Estimates from a network trained on simulations for real and hypothetical materials (not simulated directly)

With ML-HSE06, we obtain for trigonal HgNp₂Br₆ [P3̄1m] an estimated band-gap energy of 2.96 eV.

With ML-HSE06, we obtain for tetragonal RbFr₂AuO [P4/mmm] an estimated band-gap energy of 0.79 eV.

Calculations on monoclinic Mg₁₁Mo₁₂O₄₈ [C2/m] with ML-HSE06 yield an estimated band-gap energy of 2.28 eV.

With ML-HSE06, we obtain for monoclinic RbV₂AsO₈ [C2/m] an estimated band-gap energy of 4.09 eV.

With ML-PBE0, we obtain for Na2PbZrF8 [I-4] an estimated band-gap energy of 7.52 eV.

With ML-HSE06, we obtain for triclinic C₄H₁₀Cl₃N₂O₂U [P1̄] an estimated band-gap energy of 3.49 eV.

Calculations on CrPoAt [P21/m] with ML-HSE06 yield an estimated band-gap energy of 0.98 eV.

With ML-DD-r2SCANH with spin-orbit coupling, we obtain for BaGeSe2 [R-3m] an estimated band-gap energy of 1.80 eV.

With ML-HSE06, we obtain for orthorhombic Eu₃Ga₂Bi₈ [Cmcm] an estimated band-gap energy of 0.00 eV.

Calculations on tetragonal Ag₂GaGeSe₄ [I4̄] with ML-HSE06 yield an estimated band-gap energy of 0.00 eV.

Calculations on hexagonal Mg₄GeSiC₂ [P6̄m2] with ML-HSE06 yield an estimated band-gap energy of 0.00 eV.

Calculations on monoclinic NaTh₂(AsO₄)₃ [Cc] with ML-HSE06 yield an estimated band-gap energy of 6.12 eV.

With ML-HSE06, we obtain for rhombohedral Pa₂HfO₇ [R3̄m] an estimated band-gap energy of 4.47 eV.

With ML-HSE06, we obtain for rhombohedral RhRuF₆ [R3̄] an estimated band-gap energy of 2.35 eV.

Calculations on tetragonal HgAlSi₃C₄ [I4mm] with ML-DD-r2SCANH yield an estimated band-gap energy of 1.34 eV.

Calculations on orthorhombic SiOMo [Pmmn] with ML-HSE06 yield an estimated band-gap energy of 0.00 eV.

Calculations on tetragonal KSrCa₃Mn₈GaGe₇ [I4mm] with ML-HSE06 yield an estimated band-gap energy of 0.04 eV.

Calculations on tetragonal Ca₄As₂O [I4/mmm] with ML-GW (G0W0 from r2SCAN) yield an estimated band-gap energy of 2.53 eV.

Calculations on tetragonal SrRh₂P₂ [I4/mmm] with ML-HSE06 yield an estimated band-gap energy of 0.00 eV.

Calculations on orthorhombic Ag₂SiSe₃ [Cmc2₁] with ML-HSE06 yield an estimated band-gap energy of 1.64 eV.

Calculations on rhombohedral Ca₈Cu₁₂S₂₅(S₂) [R3m] with ML-HSEsol yield an estimated band-gap energy of 0.27 eV.

With ML-HSE06, we obtain for rhombohedral BaSr₂Cr₂PdO₉ [R3̄m] an estimated band-gap energy of 1.63 eV.

Calculations on rhombohedral SnSb₆Se₁₀ [R3̄m] with ML-HSE06 yield an estimated band-gap energy of 0.24 eV.

Calculations on rhombohedral ordered Ga₀.₅Al₀.₅F₃ [R3̄] with ML-DD-RSH-CAM with spin-orbit coupling yield an estimated band-gap energy of 11.26 eV.

With ML-HSE06, we obtain for monoclinic Cu₂Zn₂Ga [C2/m] an estimated band-gap energy of 0.00 eV.

With ML-PBE0, we obtain for triclinic Ba₇Bi(S₂)₈ [P1] an estimated band-gap energy of 2.24 eV.

Calculations on tetragonal H₂₆C₂₆I₄O₅ [P4/mmm] with ML-HSE06 yield an estimated band-gap energy of 3.09 eV.

Calculations on tetragonal TlAlSe₂ [I4/mcm] with ML-HSE06 yield an estimated band-gap energy of 1.12 eV.

Calculations on tetragonal RbBa₂Ta(O₂)₄ [I4̄2m] with ML-HSE06 yield an estimated band-gap energy of 5.16 eV.

With ML-HSE06, we obtain for Fr3CsAu2I2F16 [Immm] an estimated band-gap energy of 3.80 eV.

Calculations on monoclinic Cs₃KCd₂Pb₂ [Pm] with ML-HSE06 yield an estimated band-gap energy of 0.48 eV.

Calculations on tetragonal SiAg₄SnHg₂S₈ [I4̄2m] with ML-HSE06 yield an estimated band-gap energy of 1.24 eV.